According to ML-r²SCAN with HSE06 band edges, Co on Ag's site in AgNO3 (space group R3c) (remark: further charges may be stable) has a (0/+1) CTL above the VBM of 2.75 eV. At the ML-r²SCAN+rVV10 with HSE06 band edges level, orthorhombic HfSi2(001) deposited on trigonal CaMg2As2(0001) (remark: this method failed a lab check) shows a barrier height ΦBn of 1.25 eV.